README: all listed values are machine-learned estimates of what the stated method would give and should not be cited as calculations or measurements. Some random noise has been added.

For a system consisting of CuAu(101) on WSi2(101) with Al at an areal density of 10.2 nm^-2 where the two meet (remark: this method has passed no lab check, and failed one on pairs that react), the estimated r2SCAN+rVV10 relaxed work of separation (impurity left on the energetically preferred surface) is 3.2 J/m2.
When the Nb(110)-on-Mo2C(111) interface carrying Mg at a dose of 4.1e14 cm^-2 (remark: this method has passed no lab check, and failed one on pairs that react) is treated with estimated r2SCAN+rVV10, the relaxed work of separation is 3.4 J/m2.
Going by estimated r2SCAN+rVV10, the relaxed separation work (lower of the values for leaving the impurity on the film or on the substrate) for the Rh(111)/MgO(110) boundary decorated with O impurities at 4.0e14 cm⁻² (remark: this method failed a lab check: a work of adhesion's change between two substrates) should be 1.9 J/m2.
In the estimated DFT (r2SCAN) description of Pt3Sn(111) on O-terminated PdCoO2(0001) with 9.0e14 atoms/cm² of C where the two meet (remark: not checked against measurements), the interfacial work of separation (both surfaces relaxed, impurity retained by the one that binds it more strongly) is 1.5 J/m2.
As for the interface between Pt(001) and LiCl(001) containing C at 5.8 atoms per nm² (remark: this method failed a lab check: a work of adhesion's change between two substrates), the work of separation after relaxation with estimated r2SCAN+rVV10 comes out at about 0.5 J/m2.
Property: relaxed work of separation (cost per unit area of detaching the film, with the impurity on the more favourable face); system: the Ag(111)/VN(001) interface after the addition of H at a coverage of 1/3 ML (remark: not checked against measurements); estimated DFT (r2SCAN) value: 0.9 J/m2.
For reference, the estimated DFT (r2SCAN) relaxed interfacial work of separation for MoB2(10-14) covered first with Mg at an areal density of 4.3 nm^-2 and then with Cu(111) (remark: not checked against measurements) is 1.5 J/m2.
